Estimates, from a fitted model

Each compound, then its ML-estimated ΔH_f [eV per atom]
WCu₂ = 0.15
K₂Eu₂CF₁₂ = -3.3
Mn2Si [Pnma] = -0.33
ONb2 [Fd-3m] = -1.4
Lu₂Re₂PbSe₃O₂₀ = -1.7
CaHN = -0.9
NaCaN = -0.53
MgSnO₃ = -2.4